Surrogate-model predictions

We ran ML-estimated HSE06 on the Ta interstitial [+2] in SiGe, ordered as zinc blende (the real alloy is random) and found that its energy barrier for diffusion (excluding formation) is 2.17 eV.

We ran ML-predicted r2SCAN on mobile interstitial Ti carrying total charge +1 in ZrO2 (tetragonal) and found that its activation energy for migration is 2.13 eV.

When the nearest-neighbour pair of substitutional Cd on the Si site and one Sr atom in place of a host Si atom in β-Si3N4 in P63/m is calculated with estimated HSE06, the binding energy of the complex formed via Cd_Si(-2) + Sr_Si(-2) → Cd_Si–Sr_Si(-4) is -1.66 eV.

When the 1NN complex of one Ta atom in place of a host Ga atom with C occupying one Ga site in wurtzite GaN is calculated with estimated HSE06 (remark: shallow levels aren't counted), the thermodynamic +2/+1 level above the valence band is 2.33 eV.